Estimates, from a fitted model

For each compound: ML-estimated incompressibility [GPa]; ML-estimated Debye characteristic temperature [kelvins]
Mg4Si2O7(OH)2 100 710
AsH 12 200
Er2Sn2S7 68 280
Hf3Ni5F22 62 380
ClCr 28 230
BaSrHf2Se6 57 210
Sm2Hf2Mo 72 190
TeH2Cl6 10 160
SrYGe4N7 150 520
SnTl2Te4 20 120
SmTa9N16 270 460
NiCrRh 200 440
Ti2AlC0.6N0.4 150 720
FeSi2HO6 76 560
Cs2SeBr6 14 130
Te4Sb2Al 31 170